{"formula": "Hf in the Ag matrix (T = 450 K)", "xc": "ML-DFT-r2SCAN", "Gibbs free energy of grain boundary segregation [eV]": -0.12}
{"formula": "Cu6Mn9O20", "sg": "P-1", "case": "at 300 K", "xc": "ML-r2SCAN+U", "κ_lat without phonon-isotope scattering [W/(m K)]": 4.5}
{"formula": "ordered Sr0.5Ca0.5S", "sg": "P63/mmc", "xc": "ML-r2SCAN+rVV10", "formation energy from the elements [eV atom⁻¹]": -2.44}
{"formula": "Na2NdYIr2Pb2O12", "sg": "P21", "xc": "ML-r2SCANh", "formation energy from the elements [eV atom⁻¹]": -1.85}
{"formula": "amorphous SiO2–P2O5–B2O3–Y2O3 (63 mol% SiO2, 18.5 mol% P2O5, 13.7 mol% B2O3, 4.8 mol% Y2O3)", "xc": "ML-r2SCAN+rVV10", "remark": "a learned potential made the glass", "Young's modulus E [GPa]": 54}
{"formula": "Na2Sn(SeO4)2", "sg": "R-3m", "xc": "ML-DFT-r2SCAN", "predicted E_g [eV]": 3.46}
{"formula": "aluminum phosphide (110)/Sr5Si3 interface", "xc": "ML-DFT-r2SCAN", "energy per unit interface area [J/m2]": -0.01}
{"formula": "BaSrMg6Ge2N8", "sg": "I41/a", "xc": "ML-DFT-r2SCAN", "r2SCAN-BTE orientationally averaged lattice thermal conductivity at 300 K in the isotopically pure limit [W/(m K)]": 3.07}
{"formula": "Ni(IO4)2", "sg": "R-3", "xc": "ML-r2SCAN+rVV10", "hole effective mass [m_e]": 10.5}
{"formula": "ScTe2Se (041) surface", "sg": "Cmcm", "xc": "ML-r2SCAN+rVV10", "vacuum work function [eV]": 5.02}
{"formula": "MgAlO(LuO3)", "sg": "C2/m", "xc": "ML-DFT-r2SCAN", "predicted E_g [eV]": 4.68}
{"formula": "InAlAs2(001)/Ta5Sb4 interface", "xc": "ML-r2SCAN with HSE06 band edges", "remark": "this method failed a lab check", "electron Schottky barrier [eV]": 0.63}
{"formula": "IrSnGe", "sg": "C2/m", "xc": "ML-PBEsol+SOC", "ρ(300 K) [micro-ohm cm]": 33.6}
{"formula": "ZrNiZnIn", "sg": "F-43m", "xc": "ML-DFT-r2SCAN", "predicted E_g [eV]": 0.00}
{"formula": "LiWO2(PO4)", "sg": "P21/c", "xc": "ML-DFT-r2SCAN", "high-frequency relative permittivity": 3.26}
{"formula": "amorphous HfO2–Al2O3–Sc2O3–Ta2O5 (81 mol% HfO2, 9.5 mol% Al2O3, 4.8 mol% Sc2O3, 4.8 mol% Ta2O5)", "xc": "ML-r2SCAN+rVV10", "remark": "a learned potential made the glass", "ΔE_form [eV atom⁻¹]": -3.61}
{"formula": "Ca2Na2NiO2Se2", "sg": "I4/mmm", "xc": "ML-r2SCAN+rVV10", "bulk modulus B [GPa]": 64}
{"formula": "MnFe6Co (001) surface", "sg": "P1", "xc": "ML-DFT-r2SCAN", "vacuum work function [eV]": 4.42}
{"formula": "BaB6O4P4", "sg": "C2/c", "case": "temperature: 300", "xc": "ML-DFT-r2SCAN", "r2SCAN-BTE orientationally averaged lattice thermal conductivity at 300 K in the isotopically pure limit [W/(m K)]": 8.6}
{"formula": "CoTi3S6", "sg": "P-31c", "xc": "ML-DFT-r2SCAN", "formation energy from the elements [eV atom⁻¹]": -1.39}
{"formula": "LaGe2PPt3", "sg": "Pm-3", "xc": "ML-DFT-r2SCAN", "predicted E_g [eV]": 0.00}
{"formula": "amorphous Na2O–ZrO2 (52.7 mol% Na2O, 47.3 mol% ZrO2)", "xc": "ML-r2SCAN+rVV10", "remark": "a learned potential made the glass", "ΔE_form [eV atom⁻¹]": -2.63}
{"formula": "amorphous SiO2–TiO2 (96 mol% SiO2, 4 mol% TiO2)", "xc": "an ML model of a learned potential", "mass density [g/cm³]": 2.17}
{"formula": "CsNa2NbIrF11", "sg": "P-31c", "xc": "ML-DFT-HSE06", "predicted E_g [eV]": 3.85}